Machine-learning estimates, not calculations

| crystal | space group | case | theory | result |
|---|---|---|---|---|
| CaF₂ | Fm3̄m | O substituting for F neighboring Zn substituting for Ca | ML-estimated HSE06 | pair binding energy (O_F¹⁺ + Zn_Ca¹⁺ ⇌ (O_F–Zn_Ca)²⁺, positive means attraction) 0.67 eV |
| rhombohedral perovskite LaAlO₃ | - | Ti substituting for Al neighboring a La self-interstitial | ML-estimated HSE06 | pair binding energy (Ti_Al⁰ + Laᵢ¹⁺ ⇌ (Ti_Al–Laᵢ)¹⁺, positive means attraction) 0.74 eV |
| beta-SiC | - | Cl substituting for C neighboring a vacancy on the C sublattice | estimated HSE06 | pair binding energy (Cl_C¹⁺ + V_C⁰ + e⁻ ⇌ (Cl_C–V_C)⁰, positive means attraction) 1.94 eV |
| InP | - | Cd substituting for In neighboring Na substituting for In | ML-estimated HSE06 | pair binding energy (Fermi level at the conduction band minimum, positive means attraction) -0.59 eV |
| C | Fd3̄m | substitutional Sn neighboring substitutional Te | ML-HSE06 | pair binding energy (neutral defects, positive means attraction) -1.21 eV |
| monoclinic Ga₂O₃ | - | Be substituting for Ga neighboring a Cr interstitial defect | surrogate HSE06 | pair binding energy (Be_Ga⁰ + Crᵢ³⁺ ⇌ (Be_Ga–Crᵢ)³⁺, positive means attraction) 1.56 eV |
| zinc blende SiGe | - | Ni interstitial defect neighboring an O interstitial defect, ordered alloy structure | ML-estimated HSE06 | pair binding energy (Niᵢ⁰ + Oᵢ⁰ ⇌ (Niᵢ–Oᵢ)⁰, positive means attraction) 0.37 eV |
| cassiterite (SnO₂) | - | N substituting for O neighboring W substituting for Sn | ML-estimated HSE06 | pair binding energy (N_O⁰ + W_Sn¹⁺ ⇌ (N_O–W_Sn)¹⁺, positive means attraction) 1.51 eV |
| cubic Sc₂O₃ | Ia3̄ | Ga substituting for Sc neighboring a Ni interstitial defect | estimated HSE06 | pair binding energy (Ga_Sc⁰ + Niᵢ²⁺ ⇌ (Ga_Sc–Niᵢ)²⁺, positive means attraction) 0.55 eV |
| InGaZnO₄ | P2/m | Cd substituting for Zn neighboring P substituting for In, ordered alloy structure | ML-estimated HSE06 | pair binding energy (neutral defects, positive means attraction) 0.25 eV |
| alpha-Al₂O₃ | - | La substituting for Al neighboring a Co interstitial defect | estimated HSE06 | pair binding energy (La_Al⁰ + Coᵢ¹⁺ ⇌ (La_Al–Coᵢ)¹⁺, positive means attraction) 0.25 eV |
| 2H-MoS₂ | - | Re substituting for Mo neighboring a N interstitial defect | surrogate HSE06 | pair binding energy (Re_Mo¹⁺ + Nᵢ¹⁺ ⇌ (Re_Mo–Nᵢ)²⁺, positive means attraction) -0.27 eV |